Estimated by a model fitted to DFT

We ran surrogate r²SCAN+rVV10 on the hexagonal WC(112̄0)/tetragonal TiAl₃(101) interface and found that its work of separation is 4.15 J/m².

When Fm-3m ThO2(111) on Fd-3m C(110) is calculated with surrogate r²SCAN+rVV10, the work of separation is 1.64 J/m².

When the cubic LiZn(100)/monoclinic Ir₄Si₅(001) interface is calculated with surrogate r²SCAN+rVV10, the work of separation is 2.46 J/m².

We ran surrogate r²SCAN+rVV10 on the cubic PrB₆(111)/orthorhombic Co₂Si(001) interface and found that its work of separation is 2.53 J/m².